A fitted model's guesses for known or invented materials

Calculations on the (10-10) surface plane of cesium uranium niobium oxide (CsUNbO6) (space group P63/m) (from the bulk band edges) with ML-DFT-HSE06 yield an ionization potential (IP) of 7.2 eV.
With ML-r²SCAN+rVV10, we obtain for the (321) surface of Zr3N4 (space group I-43d) (from the bulk band edges) an ionization potential (IP) of 3.6 eV.
Calculations on the (1 1 0) surface plane of AgBr (silver(I) bromide) (space group P42/ncm) (from the bulk band edges) with ML-r²SCAN+rVV10 yield an ionization potential (IP) of 6.1 eV.
With ML-DFT-HSE06, we obtain for the (1 1 0) surface plane of mercury aluminum oxide (HgAl4O7) (space group C2/c) (from the bulk band edges) an ionization potential (IP) of 7.5 eV.
With ML-DFT-HSE06, we obtain for the (0 1 0) surface plane of C16H12Ta2O5Te (space group C2/c) (from the bulk band edges) an ionization potential (IP) of 5.8 eV.
With ML-DFT-r2SCAN, we obtain for the (11-20) surface of Zn2SnO4 (space group R-3) (from the bulk band edges) an ionization potential (IP) of 7.5 eV.
Calculations on the (011) surface of Ba4Sr3Ge2Bi2Te12 (space group P-1) (from the bulk band edges) with ML-DFT-HSE06 yield an ionization potential (IP) of 4.9 eV.
With ML-DFT-r2SCAN, we obtain for the (130) surface of RaCa3O4 (space group Cmmm) (from the bulk band edges) an ionization potential (IP) of 3.5 eV.
Calculations on the (0 1 0) surface plane of BaB2Se4 (space group Cc) (from the bulk band edges) with ML-DFT-r2SCAN yield an ionization potential (IP) of 5.6 eV.
Calculations on the (1 0 0) surface plane of Ba4B4SnSe12 (space group P-421c) (from the bulk band edges) with ML-r²SCAN+rVV10 yield an ionization potential (IP) of 5.2 eV.
With ML-DFT-r2SCAN, we obtain for the (0 1 0) surface plane of ZrO2 (zirconium dioxide) (space group Pbca) (from the bulk band edges) an ionization potential (IP) of 7.9 eV.
Calculations on the (2 0 -3) surface plane of LiPO3 (lithium metaphosphate) (space group C2) (from the bulk band edges) with ML-DFT-r2SCAN yield an ionization potential (IP) of 8.7 eV.